Compound; Symmetry; System; Functional; Remark; Result
Ni/CdS(101̄0) contact; -; -; ML-r2SCAN; -; interfacial energy γ 1.12 J m-2
Zr₃ScP₂; P6₃/mmc, No. 194; -; ML-r2SCAN; -; G 67 GPa
Li₂Se; I4₁32, No. 214; -; ML-r2SCAN; -; enthalpy of formation -1.36 eV atom⁻¹
Ga₃Sb₃Te₃Ir₄; P1, No. 1; -; ML-r2SCAN; -; high-frequency relative permittivity 18.0
monolayer PdS2 on VN(100); -; -; ML-r2SCAN+rVV10 with HSE06 band edges; this method failed a lab check; Schottky barrier to the conduction band 0.43 eV
Se₆H₈CoO₄; C2/c, No. 15; -; ML-r2SCAN+rVV10; without LO-TO splitting; ω_max(Γ) 3514 cm⁻¹
RaBa₂₃Bi₁₅O₆₄N; R3m, No. 160; -; ML-r2SCAN; -; enthalpy of formation -1.90 eV atom⁻¹
Hg₃Ag₅I₉Br₄Cl₁₂; P1̄, No. 2; -; ML-r2SCAN+rVV10; -; conduction-band effective mass 2.25 m0
Li2In3Si2Sb; Imm2; -; ML-r2SCAN; -; enthalpy of formation -0.20 eV atom⁻¹
C2/m Ni3Sn4(001) on Cm ScAl3N4(010) [wurtzite (11-20)]; -; -; ML-r2SCAN+rVV10 with HSE06 band edges; this method failed a lab check; Schottky barrier to the conduction band 2.42 eV
SrZrO₃/BaSnO₃, coherently strained to (001)-oriented Sr₀.₅Pb₀.₅HfO₃; -; -; an ML model of a dielectric-dependent hybrid+SOC; this method failed a lab check; band offset CBM(BaSnO₃) − CBM(SrZrO₃) -2.84 eV
Ni₂TiZrNdSb₃; Pnma, No. 62; (210) slab; an ML model of the study of adsorption in HSE06+D4 (starting from r2SCAN's structures); -; H adsorption energy (HSE06+D4) -1.06 eV
SnIn₂S₄; Pnma, No. 62; -; ML-r2SCAN; -; high-frequency relative permittivity 9.0
WTcSr₂O₆; P2₁/c, No. 14; -; ML-r2SCAN+U; -; conduction-band effective mass 1.33 m0
PtHfCa₂O₆; P2₁/c, No. 14; -; ML-HSE06; -; high-frequency relative permittivity 4.72
ZnSnP2; Pna21; (010) surface, from the bulk band edges; ML-r2SCAN; -; ionization potential (IP) 5.30 eV
monolayer GaTe on Cr(100); -; -; ML-r2SCAN+rVV10; -; work of adhesion W_adh for rigid separation 3.29 J m-2
CuZn(110) coating on V₂C(110) (ζ-Fe2N structure); -; -; ML-r2SCAN+rVV10; this method failed a lab check; work of interfacial separation per unit area 3.39 J m-2
Ni₂CsS₃; P3̄m1, No. 164; -; ML-r2SCAN; -; hole eff. mass 4.7 m0
Co(0001) coating on NaTaO₃(010) (orthorhombic perovskite structure); -; -; ML-r2SCAN+rVV10 with HSE06 band edges; -; Schottky barrier to the conduction band 0.40 eV
Sn₈Co₂Ba; Cccm, No. 66; (130) slab; ML-r2SCAN; -; work function Φ 3.84 eV
Ga₂BaSi₂O₈; P2₁/c, No. 14; -; ML-r2SCAN; -; hole eff. mass 18.5 m0
InGaP₂(001) [P4̄m2] [zincblende (100)] grown on InTaO₄(010) [P2/c]; -; -; ML-r2SCAN+rVV10; this method failed a lab check; interface separation energy 1.17 J m-2
SnTlRbTeS₂; Pnma, No. 62; -; ML-r2SCAN; -; conduction-band effective mass 0.73 m0
Ni₄U₃Si₄; Immm, No. 71; -; ML-r2SCAN; -; predicted band-gap energy 0.00 eV
Ni₂CaB₂; C2/c, No. 15; -; ML-PBEsol; -; intrinsic resistivity at 300 K 32.4 μΩ·cm
Hf4NbC4; P4mm; (001) surface; ML-RPBE; -; N adsorption energy (RPBE) -2.63 eV
VB2S4; I4/mmm; (001) surface; ML-r2SCAN+rVV10; -; ionization potential (IP) 5.23 eV
TlMgBa₃HI₈; P2₁3, No. 198; -; ML-r2SCAN+rVV10; without LO-TO splitting; ω_max(Γ) 614 cm⁻¹
KTaO₃/K₀.₅Na₀.₅TaO₃, coherently strained to (001)-oriented BaHf₀.₂₅Ti₀.₇₅O₃; -; -; an ML model of a dielectric-dependent hybrid+SOC; this method failed a lab check; band offset CBM(K₀.₅Na₀.₅TaO₃) − CBM(KTaO₃) 0.11 eV
Ti₂HfGe₆N₁₂; P1, No. 1; -; ML-HSE06; -; predicted band-gap energy 3.09 eV
Cd₃Sr; P6₃/mmc, No. 194; (101̄0) slab; ML-r2SCAN; -; work function Φ 3.08 eV